Machine-learning estimates, not calculations

Crystal; Method; Remark; Ideal work of separation [J m⁻²]
CuAl(10-1) (C2/m)/YB2(10-10) (P6/mmm) junction; ML-r²SCAN+rVV10; -; 3.8
Fe4N(100) (Pm-3m)/LaS(100) (Fm-3m) junction; ML-r²SCAN+rVV10; -; 1.9
HfB2(10-11) (P6/mmm)/Ga2O3(10-11) (R-3c) junction; ML-r²SCAN+rVV10; this method failed a lab check: work of separation; 2.6
Im-3m V(110) on I4/mcm CuAl2(211); ML-r²SCAN+rVV10; -; 4.3
I-42d AgInSe2(101) on R-3m GeSb2Te4(0001); ML-r²SCAN+rVV10; -; 0.3
NaHoS2(0001) (R-3m)/AlAs(111)A (F-43m) junction; ML-r²SCAN+rVV10; -; 0.8
Ta6S(10-1) (C2/c)/Na(111) (Im-3m) junction; ML-r²SCAN+rVV10; -; 1.2
I4/mmm ZrH2(101) on C2/c Pd5B2(201); ML-r²SCAN+rVV10; -; 2.7
MoB2(10-11) (R-3m)/AgGaTe2(101) (I-42d) junction; ML-r²SCAN+rVV10; this method failed a lab check: work of separation; 2.1
Ag2F(10-10) (P-3m1)/PtCoO2(0001) (R-3m) junction; ML-r²SCAN+rVV10; -; 2.9
I4/mcm Nb5Ge3(110) on Fm-3m ScB12(110); ML-r²SCAN+rVV10; -; 4.7
YTaO4(001) (P2/c)/RuSi(100) (P213) junction; ML-r²SCAN+rVV10; -; 1.3